All results below come from a machine-learned surrogate that estimates what the named method would give; none is a calculation or measurement. Some random noise has been added.

Using surrogate HSE06, we find that the pairing energy (isolated neutral defects minus neutral pair, positive if bound) for the first-neighbour pair formed by the Ni_i defect and one Cu atom in place of a host Ge atom in GeO2 (P42/mnm) is 4.1 eV.
The surrogate HSE06 value of the pairing energy (isolated neutral defects minus neutral pair, positive if bound) for a single Ga atom replacing Ti immediately neighbouring substitutional Ba on the Ti site in rutile TiO2 is 0.0 eV.
For the complex formed when the Nb_i defect joins the dopant-decorated vacancy NV in silicon, surrogate HSE06 gives the trapping energy (energy released when the neutral cluster binds one more neutral interstitial) as 3.8 eV.
System: the first-neighbour pair formed by Ni substituting for Si and Na on the Si sublattice in Si (Fd-3m) (remark: all defects neutral); functional: surrogate HSE06; defect-pair binding energy: 1.7 eV.
Surrogate HSE06 binding energy for Al at an interstitial site directly beside Ru at an interstitial site in silicon (remark: all defects neutral): 0.8 eV.
